Read every value below as a machine-learned estimate of what the stated method would give, not as a calculation or measurement. Some random noise has been added.

The association energy (neutral pair from neutral constituents, positive if bound) that surrogate HSE06 assigns to a Fe atom occupying a Ga lattice site adjacent to an O vacancy defect in InGaZnO4 (P2/m, #10, long-range-ordered alloy) is 0.73 eV.
Within the surrogate r2SCAN+rVV10 approximation, the work of adhesion (energy per area to part the interface into relaxed surfaces, leaving the impurity where the energy is lower) for TiAl (101) on Hf-terminated SrHfO₃ (010) (orthorhombic perovskite structure) with B at an areal density of 2.5 nm^-2 between them (remark: this method failed a lab check: a work of adhesion's change between two substrates) takes the value about 1.6 J/m2.
This section concerns Na on Ge's site next to S on Ge's site in diamond-cubic Ge (Fd-3m), whose binding energy of the complex (energy cost of separating the pair) for neutral defects in surrogate HSE06 is 2.8 eV.
[surrogate HSE06] The incremental binding energy (separate cluster and interstitial minus the combined complex, all neutral) for Ru at an interstitial site bound to a single Be2V defect in diamond cubic Si (No. 227) is 2.6 eV.
Note on a defect pair of vanadium in an interstitial position and a substitutional barium impurity at the silicon site in tetragonal HfSiO4 (I41/amd): pair binding energy (isolated defects minus complex) for neutral defects with surrogate HSE06 is about 7.61 eV.
The surrogate HSE06 functional places the E_bind (neutral defects, isolated defects minus complex) for a pair made of a Mn interstitial and substitutional C (Mn_i–C_Si) in Si at 0.3 eV.
Entry for the Ag_i–Na_i pair in Si-I: surrogate HSE06 binding energy (positive if they attract) (between neutral defects) = 0.6 eV.
We consider a pair made of manganese in an interstitial position and vanadium in an interstitial position in zinc-blende SiGe (F-43m, ordered alloy), for which the surrogate HSE06 pair binding energy (isolated defects minus complex) for neutral defects is 1.3 eV.
The value we adopt for the surrogate r2SCAN+rVV10 work of separation (relaxed, with the impurity staying on whichever surface gives the lower energy) of TiC (110) (rock salt structure) coated with Cu (001), with 6.3e14 C atoms per square centimetre at the boundary (remark: this method has passed no lab check, and failed one on pairs that react) is 1.92 J/m2.
If you need the dopant segregation energy (best interface site relative to the semiconductor interior, negative if the interface is preferred) for an interface between Cd (hcp) and Ge (100) containing Zn on a host lattice site (remark: an idealized interface), surrogate r2SCAN gives about -0.7 eV.
We report the surrogate r2SCAN interface segregation energy for an extra B atom between lattice sites located at the Si (111)/PdGa boundary (remark: an idealized interface) as -3.2 eV.
Note on the complex formed by arsenic substituting for oxygen and phosphorus substituting for titanium in rutile titania (P4₂/mnm): binding energy for neutral pair from neutral constituents (> 0 is attractive) with surrogate HSE06 is about 2.63 eV.
For an interstitial hafnium atom adjacent to an arsenic dopant on a silicon site in zinc blende Si$_{0.5}$Ge$_{0.5}$ (atomically ordered alloy), the surrogate HSE06 binding energy of the complex (neutral pair from neutral constituents, energy cost of separating the pair) is 0.35 eV.
With the surrogate HSE06 functional, the trapping energy (energy released when the neutral cluster binds one more neutral interstitial) for a dopant-vacancy complex of composition Be2V in diamond cubic Si with a single Ni interstitial attached works out to 2.3 eV.
Estimated overall cluster binding energy (all species neutral, positive when more stable than the fully separated parts) for a vacancy whose nearest neighbours include four N in diamond-cubic germanium (Fd-3m) (surrogate HSE06): about 7.26 eV.
In the surrogate HSE06 description of the $\mathrm{V_{La}}$–$\mathrm{Sc_{La}}$ pair in rhombohedral LAO, the binding energy (positive if they attract) (between neutral defects) is -0.09 eV.
The predicted best-site segregation energy for the Ge-on-Si substitution at the junction of NbNi₃ and Si (111) (remark: an idealized interface), using surrogate r2SCAN, is -0.01 eV.
